Bi4SiO8 in C2/m, interstitial Si (Si_i) by ML-r2SCAN with HSE06 band edges (remark: further charges may be stable) → (+1/0) donor level above the valence band 2.85 eV
Au2Se3O10 in Cmc21, C dopant on an O site (C_O) by ML-r2SCAN+rVV10 with HSE06 band edges (remark: further charges may be stable) → (+1/0) donor level above the valence band 1.75 eV
SnSc4GeO10 in Cc, Ni dopant on a Sn site (Ni_Sn) by ML-HSE06 hybrid DFT (remark: further charges may be stable) → (+1/0) donor level above the valence band 0.46 eV
ordered Cd0.875Zn0.125Te in F-43m, Al dopant on a Zn site (Al_Zn) by ML-HSE06 hybrid DFT (remark: further charges may be stable) → (+1/0) donor level above the valence band 1.61 eV
Bi6CaP4O20 in P-1, antisite P on the Bi sublattice (P_Bi) by ML-r2SCAN with HSE06 band edges (remark: further charges may be stable) → (+1/0) donor level above the valence band 2.45 eV
ZnGa4Se5 in P21212, Al on Zn's site by ML-r2SCAN with HSE06 band edges (remark: further charges may be stable) → (+1/0) donor level above the valence band 1.92 eV
Au4Gd2Ac6Se3O15 in Pca21, antisite Ac on the O sublattice (Ac_O) by ML-HSE06 hybrid DFT (remark: further charges may be stable) → (+1/0) donor level above the valence band 1.67 eV
Na2KBO3 in Pmmn, Gd dopant on a Na site (Gd_Na) by ML-DD-RSH-CAM (remark: further charges may be stable; 4f levels left out) → (+1/0) donor level above the valence band 6.93 eV
Cu3NbKSO9 in P-1, interstitial Li atom (Li_i) by ML-DD-RSH-CAM (remark: further charges may be stable) → (+1/0) donor level above the valence band 4.13 eV
hexagonal perovskite Ta4Ba5O15, Y dopant on a Ba site (Y_Ba) by ML-DD-RSH-CAM (remark: further charges may be stable) → (+1/0) donor level above the valence band 5.31 eV
HgCdTeSe in R3m, V on Cd's site by ML-r2SCAN+rVV10 with HSE06 band edges (remark: further charges may be stable) → (+1/0) donor level above the valence band 0.26 eV
HfNiBeS4 in Pnma, missing S atom (V_S) by ML-DD-RSH-CAM (remark: further charges may be stable) → (+1/0) donor level above the valence band 1.58 eV
Y3GaS6 in Cmc21, Al on Y's site by ML-r2SCAN with HSE06 band edges (remark: further charges may be stable) → (+1/0) donor level above the valence band 0.41 eV
ordered BeTe0.8Se0.2 in Imm2, Sr dopant on a Be site (Sr_Be) by ML-HSE06 hybrid DFT (remark: further charges may be stable) → (+1/0) donor level above the valence band 0.01 eV
GeOHCl in C2/m, Se dopant on a Cl site (Se_Cl) by ML-DD-RSH-CAM (remark: further charges may be stable) → (+1/0) donor level above the valence band 1.84 eV
Ag2Cs4AsP in Amm2, antisite Cs on the P sublattice (Cs_P) by ML-r2SCAN+rVV10 with HSE06 band edges (remark: further charges may be stable) → (+1/0) donor level above the valence band 0.88 eV
ordered Sr0.5Ca0.5Se in P4/nmm, Cl dopant on a Se site (Cl_Se) by ML-HSE06 hybrid DFT (remark: further charges may be stable) → (+1/0) donor level above the valence band 2.98 eV
CdTe in P63mc, In on Cd's site by ML-HSE06 hybrid DFT (remark: further charges may be stable) → (+1/0) donor level above the valence band 1.61 eV
Y3Mo4O16F in P-1, F on O's site by ML-HSE06 hybrid DFT (remark: further charges may be stable) → (+1/0) donor level above the valence band 3.90 eV
Zn6Sb4C3N6O10 in R-3m, F on O's site by ML-DD-RSH-CAM (remark: further charges may be stable) → (+1/0) donor level above the valence band 3.67 eV
BeZnBPN4 in I-4, antisite Zn on the N sublattice (Zn_N) by ML-HSE06 hybrid DFT (remark: further charges may be stable) → (+1/0) donor level above the valence band 3.25 eV
Ga3AlN4 in Cm, V on Ga's site by ML-r2SCAN with HSE06 band edges (remark: further charges may be stable) → (+1/0) donor level above the valence band 2.35 eV
KH in Fm-3m, La on K's site by ML-HSE06 hybrid DFT (remark: further charges may be stable) → (+1/0) donor level above the valence band 3.75 eV
CdCu2GeSe2S2 in C2, Ta dopant on a Ge site (Ta_Ge) by ML-r2SCAN with HSE06 band edges (remark: further charges may be stable) → (+1/0) donor level above the valence band 1.15 eV
HgCuAgGeS4 in I-4, Co dopant on a Cu site (Co_Cu) by ML-r2SCAN with HSE06 band edges (remark: further charges may be stable) → (+1/0) donor level above the valence band 0.94 eV
Y4Hf3O12 in P-1, V on Hf's site by ML-r2SCAN with HSE06 band edges (remark: further charges may be stable) → (+1/0) donor level above the valence band 2.57 eV
Zn2CdO3 in Cc, interstitial O (O_i) by ML-HSE06 hybrid DFT (remark: further charges may be stable) → (+1/0) donor level above the valence band 0.64 eV
BeS in F-43m, Se dopant on a S site (Se_S) by ML-r2SCAN with HSE06 band edges (remark: further charges may be stable) → (+1/0) donor level above the valence band 0.22 eV
CaGeO3 in Pnma, La dopant on a Ca site (La_Ca) by ML-r2SCAN with HSE06 band edges (remark: further charges may be stable) → (+1/0) donor level above the valence band 3.89 eV
NiCs2O2 in I4/mmm, missing O atom (V_O) by ML-HSE06 hybrid DFT (remark: further charges may be stable) → (+1/0) donor level above the valence band 2.09 eV
SrMg3TiN4 in I41/a, Nb on Ti's site by ML-HSE06 hybrid DFT (remark: further charges may be stable) → (+1/0) donor level above the valence band 3.04 eV
Cs3IO5 in Cmcm, Ba on Cs's site by ML-r2SCAN with HSE06 band edges (remark: further charges may be stable) → (+1/0) donor level above the valence band 2.88 eV